Surrogate-model predictions

surrogate r2SCAN+rVV10 run on tetragonal MnPt (101)/cubic NbIr₃ (111) finished: work of separation = 4.79 J/m²
surrogate r2SCAN+rVV10 run on hexagonal TaS₂ (0001)/cubic ZrN (100) finished: work of separation = 1.97 J/m²
surrogate r2SCAN+rVV10 run on monoclinic ZrS₃ (001)/tetragonal MgF₂ (110) finished: work of separation = 0.19 J/m²
surrogate r2SCAN+rVV10 run on interface between Pb (001) and B-terminated CuAl2-type Ta₂B (001) (remark: this method has passed no lab check, and failed one on pairs that react) finished: work of separation = 1.8 J/m²
surrogate r2SCAN+rVV10 run on cubic FeCo (110)/cubic Li (111) finished: work of separation = 2.29 J/m²
surrogate r2SCAN+rVV10 run on rhombohedral Ga₂O₃ (01-12)/monoclinic Sr₂B₂O₅ (101) finished: work of separation = 1.12 J/m²
surrogate r2SCAN+rVV10 run on rhombohedral B (10-11)/trigonal AlAsO₄ (0001) finished: work of separation = 2.96 J/m²
surrogate r2SCAN+rVV10 run on Fm-3m CoSi2(111) on I4/m Ga2Te5(101) (remark: this method failed a lab check: work of separation) finished: work of separation = 1.07 J/m²
surrogate r2SCAN+rVV10 run on cubic Lu₂O₃ (110)/trigonal SrMg₂As₂ (10-11) finished: work of separation = 1.36 J/m²
surrogate r2SCAN+rVV10 run on P63/mmc Pt2B(0001) on P4/mmm Sr2Nb5O9(001) finished: work of separation = 1.98 J/m²
surrogate r2SCAN+rVV10 run on orthorhombic ScGe₂ (010)/orthorhombic PtGe₂ (010) finished: work of separation = 2.33 J/m²
surrogate r2SCAN+rVV10 run on cubic LaMg₃ (100)/monoclinic ZrTe₃ (001) finished: work of separation = 1.6 J/m²